Machine-learning estimates, not calculations

## alpha-quartz SiO2 (space group P3221), Na_i-Na_i complex
ML-HSE06 results
remark: shallow levels aren't counted
transition level above valence band (+2/0): 5.13 eV

## In0.5Ga0.5As, with In and Ga in alternate (001) planes (the real alloy is mostly random), substitutional F on the As sublattice diffusing with a As vacancy in the +3 charge state
ML-r2SCAN results
migration barrier: 2.17 eV

## Ge, interstitial C with charge -2, diamond-cubic
estimated r2SCAN results
hopping barrier for long-range diffusion: 0.67 eV

## zinc-blende ZnTe, O_i interstitial beside S substituting for Te
surrogate HSE06 results
binding energy of the neutral pair: 0.39 eV

## CoSi2 (space group Fm-3m), Mn_Si–V_Si complex, fluorite-type
estimated r2SCAN results
diffusion barrier: 1.92 eV

## SiGe, ordered as zinc blende (the real alloy is random), F_i defect directly beside interstitial Ni
ML-HSE06 results
defect-pair binding energy for F_i(-1) + Ni_i(0) → F_i–Ni_i(-1): 0.26 eV

## HfSiO4 (space group I41/amd), Sb at a Si site beside substitutional B on the Hf sublattice
ML-estimated HSE06 results
fixed-charge binding energy (q = +2): 0.55 eV

## Hf0.5Zr0.5O2 in hafnia's polar orthorhombic form, with Hf and Zr in alternate (001) planes, Ti_Zr substitutional defect and the H interstitial side by side
ML-estimated HSE06 results
binding energy (positive if they attract) (between neutral defects): 1.95 eV

## 2H-WS2, W monovacancy in the first coordination shell of Ag occupying one W site
ML-HSE06 results
charge-conserving binding energy for Ag_W(0) + v_W(0) → Ag_W–v_W(0): 1.84 eV

## β-Si3N4, B_Si substitution paired with a Be atom occupying a Si site
surrogate HSE06 results
remark: shallow levels aren't counted
-1/-2 transition level relative to the CBM (downward): 4.09 eV

## C (space group Fd-3m, #227), interstitial vanadium atom complexed with a substitutional oxygen atom
surrogate HSE06 results
pairing energy (neutral defects, > 0 is attractive): 5.27 eV

## polar orthorhombic HfO2, P_O-Zr_Hf complex
ML-estimated HSE06 results
remark: shallow levels aren't counted
+5/+3 charge-state transition energy above the VBM: 2.01 eV

## zinc-blende GaSb (space group F-43m), nearest-neighbour configuration of Ta substituting for Ga and substitutional Sr on the Ga site
ML-HSE06 results
binding energy with the Fermi level at the valence band's top: 0.07 eV

## SrTiO3, diffusing W interstitials with charge +3, tetragonal
ML-r2SCAN results
migration energy: 2.01 eV

## wurtzite GaN, As on N's site next to W on Ga's site
ML-predicted HSE06 results
binding energy at E_F = the valence band's top: -0.1 eV

## Al2O3 (space group C2/m), interstitial Fe diffusion, θ-phase, charge 0
ML-estimated r2SCAN results
migration enthalpy: 0.15 eV